ML-HSE06 with spin–orbit coupling predicts that an In0.3125Ga0.6875As0.75Sb0.25/Al0.5625Ga0.4375As0.375Sb0.625 heterostructure, pseudomorphic on GaSb(110) (remark: this method failed a lab check) has a hole barrier from the first layer into the second of 0.08 eV.
ML-r2SCAN with HSE06 band edges gives interstitial Ag in Zn2InAsTe2 in P3m1 (remark: further charges may be stable) a transition level above valence band (+1/0) of 1.23 eV.